Machine-learning estimates, not calculations

Fm-3m Th(100) on C2/c LaNbO4(010)
functional: ML-estimated r2SCAN+rVV10
remark: this method failed a lab check: work of separation
work of separation W_sep: 1.28 J/m²

tetragonal CaCrO₄(101) on top of tetragonal LaOF(100)
functional: ML-estimated r2SCAN+rVV10
work of separation W_sep: 1.1 J/m²